compound  functional  conduction offset (film less substrate) [eV]
cubic RbF(100)/tetragonal LaOF(100)  ML-r²SCAN+rVV10 with HSE06 band edges  -1.13